A machine-learned model estimated all of the following values to approximate the stated functional; they are not calculations or measurements. Some random noise has been added.

Our ML-predicted HSE06 estimate of the binding energy (positive if they attract) (between neutral defects) for the Ta-Ti pair (Ta(i)–Ti(i)) in cassiterite (tin dioxide) is -0.62 eV.
For the minimum segregation energy (interface minus semiconductor interior, at the most favourable site) of interstitial titanium at an interface site in the Ag/Ge(111) stack (remark: an idealized interface), ML-predicted r2SCAN yields -1.86 eV.
The table lists the ML-predicted r2SCAN+rVV10 relaxed work of separation for the TiAl(101)/TaN-terminated Ta2N(11-21) stack with fluorine at a dose of 3.9e14 cm^-2 between the layers (remark: this method has passed no lab check, and failed one on pairs that react) as 2.1 J/m².
The ML-predicted HSE06 data give the binding energy (positive if they attract) (between neutral defects) for the Bi-Se pair (Bi_O–Se_O) in anatase (titanium dioxide) as 1.0 eV.
As for the sodium interstitial placed at the Ti2Pd (relaxed from COD 1522585)-on-Si(110) interface (remark: an idealized interface), the interfacial dopant segregation energy with ML-predicted r2SCAN comes out at about -1.4 eV.
The ML-predicted HSE06 result for the binding energy (isolated defects minus complex) for neutral pair from neutral constituents of a pair made of a C interstitial defect and a C interstitial defect in monoclinic ZrO₂ is 1.4 eV.
Q: What is the ML-predicted HSE06 binding energy (positive if they attract) (between neutral defects) for Ta(Ge)–Mn(Ge) in diamond-cubic Ge (#227)? A: 2.1 eV.
In ML-predicted HSE06, the binding energy (positive if they attract) (between neutral defects) associated with the N-Ru pair (N_{O}–Ru_{Hf}) in HfO₂ (Pca2₁) is about 1.5 eV.
Within ML-predicted r2SCAN, the bulk-to-interface transfer energy (dopant energy at the best interface site minus that in the semiconductor) for interstitial aluminum at the plane of contact between Mg2La and Si(111) (remark: an idealized interface) comes to -3.04 eV.
Next is Rh(111) deposited over nitrogen impurities at 7.9e14 cm⁻² on LaAlO3(10-10) (remark: not checked against measurements), where ML-predicted r2SCAN puts the film-substrate work of separation (including relaxation, with the impurity remaining on the surface where it is more stable) at 0.68 J/m².
